ML-r2SCAN+rVV10 with HSE06 band edges gives rhombohedral NaNO3 (10-14) on palmierite-type Sr3V2O8 (0001) a VBM of NaNO3 relative to Sr3V2O8 of -1.24 eV.